Surrogate-model predictions

With estimated r²SCAN+rVV10, we obtain for AlAs(111)A (F-43m) covered by GaAs(111)B (F-43m) an interface separation energy of 2.44 J/m^2. Calculations on PdTe(10-10) (P6_3/mmc) covered by Nb5B6(010) (Cmmm) with estimated r²SCAN+rVV10 yield an interface separation energy of 3.2 J/m^2. Calculations on Sr2ZnN2(110) (I4/mmm) covered by Ag2ZnSnS4(110) (I-42m) with estimated r²SCAN+rVV10 yield an interface separation energy of 0.95 J/m^2. Calculations on PbI2(0001) (P6_3mc) [4H polytype] covered by Ca(100) (Fm-3m) with estimated r²SCAN+rVV10 (remark: this method failed a lab check: work of separation) yield an interface separation energy of 1.07 J/m^2. With estimated r²SCAN+rVV10, we obtain for Fe3Si(111) (Fm-3m) covered by AcH2(111) (Fm-3m) an interface separation energy of 2.68 J/m^2. With estimated r²SCAN+rVV10, we obtain for RbI(110) (Fm-3m) covered by OsP2(010) (Pnnm) an interface separation energy of 0.47 J/m^2. Calculations on BN(110) (F-43m) covered by KLaO2(10-14) (R-3m) with estimated r²SCAN+rVV10 yield an interface separation energy of 1.36 J/m^2. With estimated r²SCAN+rVV10, we obtain for YGe3(010) (Cmcm) covered by HfN(100) (Fm-3m) an interface separation energy of 2.58 J/m^2. Calculations on FeAs2(010) (Pnnm) covered by CrO2(101) (P4_2/mnm) with estimated r²SCAN+rVV10 (remark: this method failed a lab check: work of separation) yield an interface separation energy of 1.27 J/m^2. With estimated r²SCAN+rVV10, we obtain for P63/mmc V2GaC(0001) on F-43m NiMnSb(100) an interface separation energy of 4 J/m^2. With estimated r²SCAN+rVV10, we obtain for Pt2Ge3(100) (Pnma) covered by Li(100) (Im-3m) an interface separation energy of 2.43 J/m^2. Calculations on Bi2SiO5(100) (Cmc2_1) covered by Yb(100) (Fm-3m) with estimated r²SCAN+rVV10 (remark: this method failed a lab check: work of separation) yield an interface separation energy of 2.68 J/m^2. With estimated r²SCAN+rVV10, we obtain for SnO(001) (P4/nmm) covered by TmAu(110) (Pm-3m) (remark: this method failed a lab check: work of separation) an interface separation energy of 1.16 J/m^2. Calculations on Pd(111)/LiTaO3(11−20) (lithium niobate type) with estimated r²SCAN+rVV10 (remark: this method failed a lab check: a work of adhesion's change between two substrates) yield a work of interfacial separation per unit area of 1.16 J/m^2. Calculations on V2GaC(10-10) (P6_3/mmc) covered by SrGa4(101) (I4/mmm) with estimated r²SCAN+rVV10 yield an interface separation energy of 1.65 J/m^2. Calculations on Pnnm InS(101) on I4/m Ba2CaWO6(101) with estimated r²SCAN+rVV10 yield an interface separation energy of 1.2 J/m^2. With estimated r²SCAN+rVV10, we obtain for Na2O(111) (Fm-3m) covered by BeTe(111)B (F-43m) an interface separation energy of 1.15 J/m^2. With estimated r²SCAN+rVV10, we obtain for P4/mbm Ta3B2(100) on I4/mcm Zr2Ni(101) an interface separation energy of 4.55 J/m^2. With estimated r²SCAN+rVV10, we obtain for Bi4Te3(10-14) (R-3m) covered by Cu3Al(100) (Pmmn) (remark: this method failed a lab check: work of separation) an interface separation energy of 1.26 J/m^2. With estimated r²SCAN+rVV10, we obtain for I41md TaP(101) on F-43m AlSb(100) (remark: this method failed a lab check: work of separation) an interface separation energy of 2.16 J/m^2. With estimated r²SCAN+rVV10, we obtain for NbN(100) (Fm-3m) covered by Ti2GaN(0001) (P6_3/mmc) an interface separation energy of 3.63 J/m^2. With estimated r²SCAN+rVV10, we obtain for CuGaO2(01-12) (R-3m) covered by NaBr(110) (Fm-3m) an interface separation energy of 0.38 J/m^2. With estimated r²SCAN+rVV10, we obtain for BaSnO3(110) (Pm-3m) covered by Rb2O(110) (Fm-3m) an interface separation energy of 0.96 J/m^2. Calculations on Im-3m Li(111) on Immm K2PtS2(001) with estimated r²SCAN+rVV10 (remark: this method failed a lab check: work of separation) yield an interface separation energy of 0.64 J/m^2. With estimated r²SCAN+rVV10, we obtain for F-43m NiMnSb(111) on Pm-3m NdZn(100) an interface separation energy of 2.64 J/m^2. Calculations on TaB(001) (Cmcm) covered by NdTe(100) (Fm-3m) with estimated r²SCAN+rVV10 yield an interface separation energy of 2.19 J/m^2. With estimated r²SCAN+rVV10, we obtain for AuSn4(010) (Ccce) covered by Co2AlSi2(0001) (P-3m1) an interface separation energy of 1.44 J/m^2. Calculations on P63/mmc Sr(0001) on Fm-3m Ar(100) with estimated r²SCAN+rVV10 (remark: this method failed a lab check: work of separation) yield an interface separation energy of 0.1 J/m^2. With estimated r²SCAN+rVV10, we obtain for Fm-3m InTe(111) on Pm-3m Sr3SnO(100) an interface separation energy of 1.57 J/m^2. With estimated r²SCAN+rVV10, we obtain for CdS(110) (F-43m) covered by BeSe(110) (F-43m) an interface separation energy of 0.28 J/m^2. Calculations on V3Sb(110) (Pm-3n) covered by Mo3Te4(01-12) (R-3) with estimated r²SCAN+rVV10 yield an interface separation energy of 3.46 J/m^2. Calculations on PtSi(011) (Pnma) covered by Ti3Al(20-21) (P6_3/mmc) with estimated r²SCAN+rVV10 yield an interface separation energy of 3.53 J/m^2.